Machine-learning estimates, not calculations

| formula | space group | system | functional | result |
|---|---|---|---|---|
| AlAs | - | P atom at an interstitial site carrying total charge +1, zinc-blende | estimated r2SCAN | migration barrier 0.86 eV |
| α-quartz SiO2 | P3221 | Sn at a Si site next to a K_i interstitial | surrogate HSE06 | pair binding energy at total charge +1 0.22 eV |